ML-r2SCAN predicts that Ge5Ir2Pd3O20 (Cmmm) has a density of 7.68 g cm⁻³.
ML-r2SCAN+rVV10 shifted to the HSE06 gap predicts that ZrTlBr6 (Cc, #9) has a direct absorption onset at α = 1 μm⁻¹ of 2.14 eV.
ML-r2SCAN+rVV10 predicts that O24B28N2 (P-1, #2) has an elastic tensor component C12 of 31 GPa.
ML-r2SCAN predicts that Ga2Cu3La (Cmcm, #63) has a ⟨ε_2^inter⟩ (800–2500 nm) of 40.8.
ML-r2SCAN gives NiZrBaGe2Si (Fmmm, #69) a universal elastic anisotropy index of 0.281.
ML-r2SCAN gives SnAuPdY (F-43m, #216) a Debye temperature of 159 K.
ML-r2SCAN predicts that Sc6Re16Si7 (Fm-3m) has an inverse volume compressibility of 237 GPa.
ML-r2SCAN+rVV10 gives Ca3SbAs (Pmmn, #59) an elastic tensor component C66 of 30.2 GPa.
ML-r2SCAN+rVV10 gives Mn2FrTe3 (Cmcm, #63) an absolute value of the spin polarization at E_F of 30.9 %.
ML-r2SCAN predicts that SiTiRuAs4 (Cm, #8) has an elastic tensor component C44 of 87.4 GPa.
ML-r2SCAN predicts that indium(III) phosphate (C2, #5) has a Poisson's ratio ν of 0.223.
ML-r2SCAN gives Fe4Pd3 (I4/mmm) an absorptive part of the interband relative permittivity at 3 eV of 13.4.
ML-r2SCAN with HSE06 band edges gives a Se-site vacancy in Cd2Mg4SeO5 (P-1, #2) (remark: further charges may be stable) a charge-state transition level (+1/0) under the CBM of 0.94 eV.
ML-r2SCAN+U and HSE06 gives V2GaSr3O9 (C2, #5) a highest longitudinal piezoelectric coefficient g of 23 mV m/N.
ML-r2SCAN gives MnRh3Sr2Sb4 (P-4m2, #115) a width of the hyperbolic region of 0.000 eV.
ML-r2SCAN+U predicts that Cr2MgSrO8 (R-3, #148) has a splitting between the lowest CB and the next like-spin CB of 0.03 eV.
ML-r2SCAN + spin-orbit coupling predicts that ordered Mg0.5Hg0.5SO4 (C2/m, #12) has a valence-band spin-splitting constant of 0.0000 eV Å.
ML-r2SCAN gives ZnO2 (I41/acd) an atomization energy per atom of 3.27 eV per atom.
ML-r2SCAN predicts that TiNb2N3 (P63/mmc) has a N(E_F) of 0.435 per eV per atom.
ML-r2SCAN predicts that ScBaBrO6 (P312, #149) has a volume of 15.0 Å³/atom.
ML-r2SCAN+rVV10 and r2SCAN predicts that HgSnBe9As2P6 (I-42d, #122) has a Fröhlich α (electrons) of 0.290.
ML-PBEsol predicts that neodymium aluminum borate (P1, #1) has a volume of 9.06 Å³/atom.
ML-r2SCAN gives PtZnSn (P4/nmm) an absorptive part of the interband relative permittivity at 5 eV of 6.52.
ML-r2SCAN + spin-orbit coupling gives ZnTeO4 (I-4, #82) a spin-orbit-induced spin splitting in the conduction band of 0.0 meV.
ML-r2SCAN, of the electrons alone, at long wavelengths predicts that potassium aluminum molybdate (P-3m1, #164) has a linear birefringence of 0.056.
ML-r2SCAN gives Ni7MgP2 (C2/m, #12) a current spin polarization of 19 %.
ML-r2SCAN gives Al2CuZn9 (P4/mmm, #123) a shear-wave speed c_s of 1.71 km s⁻¹.
ML-DD-RSH-CAM predicts that a Si-for-P substitution in ordered Sr0.5Ca0.5P (P-62m, #189) (remark: further charges may be stable) has a charge-state transition level (0/−1) under the CBM of 0.59 eV.
ML-HSE06 gives tetragonal Mn2Ca3O7 a linear birefringence of 0.056.
ML-r2SCAN+rVV10 shifted to the HSE06 gap predicts that Hg2Zn6Li2P3I9 (P1, #1) has a Δn(589 nm) of 0.054.
ML-r2SCAN+U gives Zn2MoV3O8 (R-3) (at 300 K) a wave-like tunneling share of κ_L in percent of 2.0.
ML-r2SCAN gives Rh4MnAgS8 (F-43m, #216) a Debye temperature of 293 K.